Predictions of a model fitted to DFT for materials that may not exist (not first-principles results):

At the ML-r²SCAN level, rhombohedral Zr2RhN (R-3m) shows an ωp,min of 3.72 eV.
According to ML-r²SCAN, hexagonal AlHf2O3 (P63/mmc) has an ωp,min of 1.57 eV.
At the ML-r²SCAN level, monoclinic YZn10Co8Pt2 (P2/m) shows a ν of 0.326.
According to ML-r2SCAN+rVV10 shifted to the HSE06 gap, monoclinic Hg2Sr3CaTe6 (C2/m) has a predicted blueshift of the absorption onset from the bandgap of 0.131 eV.
According to ML-r²SCAN, tetragonal TaNb8VFe6 (I4/m) has a hydrostatic bulk modulus of 169 GPa.
According to ML-r²SCAN, a neutral O vacancy (VO) in monoclinic Pd3SiO4 (C2/c) has a net magnetic moment of the vacancy supercell relative to the pristine supercell of 0.001 Bohr magnetons.
According to ML-r²SCAN, Cs2AgVO4 (Cmc21) has a piezoelectric stress coefficient e33 maximized over crystal orientation of 0.11 C/m2.
At the ML-r²SCAN level, orthorhombic W4AlC2 (Cmcm) shows a spin-orbit-corrected cohesive energy E_coh of 6.94 eV/atom.